Source of all values: a machine-learned model estimating the named method's output, not calculations or measurements. Some random noise has been added.

For the Ru-on-Ce substitution as a nearest neighbour of Co occupying one Ce site in CeO2 (Fm-3m), the pair dissociation energy (energy needed to split the neutral pair into isolated neutral defects) expected from surrogate HSE06 is 0.79 eV.
For the vacancy-centred C2V cluster in Si after capturing a single Ag interstitial, the incremental binding energy (separate cluster and interstitial minus the combined complex, all neutral) at the surrogate HSE06 level of theory is 4.5 eV.
The relaxed separation work that surrogate r2SCAN+rVV10 assigns to the Ta(110)/Ti-ended Mn5Si3-type Ti5Si3(0001) interface with C at 0.89 monolayer coverage (remark: this method has passed no lab check, and failed one on pairs that react) is about 3.9 J/m2.
Within the surrogate r2SCAN approximation, the relaxed separation work for Os(0001)/Co2Si-type Ni2Si(210) with N at 3/4 monolayer coverage between film and substrate (remark: not checked against measurements) takes the value 1.8 J/m².
The value we adopt for the surrogate HSE06 complex binding energy (sum of the two neutral formation energies minus that of the neutral pair) of an extra vanadium atom between lattice sites with one Pd atom in place of a host Ce atom as its nearest neighbour in CeO2 (Fm-3m) is 4.2 eV.
With surrogate HSE06, the sequential binding energy (energy with which the preformed neutral cluster holds one further neutral interstitial) for the complex formed when interstitial W joins a cluster of three Zn substituted next to a vacancy in germanium is 2.0 eV.
The surrogate r2SCAN prediction for the interface segregation energy of Ta at an interstitial site at an interface site in the Ir2Si/Si(111) stack (remark: an idealized interface) is -3.3 eV.
Within the surrogate HSE06 approximation, the defect-defect binding energy for the Au-on-Si substitution paired with substitutional Y at nearest-neighbour distance in silicon (remark: all defects neutral) takes the value 1.8 eV.
The pairing energy (isolated neutral defects minus neutral pair, positive if bound) for a defect pair in InGaZnO4 (P2/m) with substitutional Re on the Zn site next to a vacant O site, according to surrogate HSE06, is about 0.17 eV.
In the surrogate HSE06 description of the In2Si2V complex in Ge, the full dissociation energy (cost of separating the cluster into a vacancy and individual dopants, all neutral) is 2.2 eV.
